formula & symmetry & method & remark & result \\
\hline
Ac₂YSbO₆ & Fm3̄m & ML-r2SCAN shifted to the HSE06 gap & - & maximum theoretical PV efficiency for a 0.5-micrometer-thick absorber (direct absorption only) 0.4 % \\
MgO(100) contacted by ScGe₂(010) & - & ML-r2SCAN+rVV10 with HSE06 band edges & this method failed a lab check & barrier height Φ_Bp 4.10 eV \\
ZrNbPt₄ & C2/m & ML-r2SCAN & - & formation enthalpy with spin-orbit coupling -0.92 eV/atom \\
U₁₂SbAsP₄Se₆ & P3m1 & ML-r2SCAN & - & R at λ = 633 nm 37.5 % \\